ML estimates for materials that may not exist (not calculations):

formula & symmetry & case & method & result \\
\hline
VO(HCO2)2 & P4212 & - & ML-r2SCAN & electron effective mass m* 8.3 m0 \\
sodium yttrium tetrafluoride(001) slab & P4/mmm & from the bulk band edges & ML-r2SCAN & VBM depth below vacuum 7.58 eV \\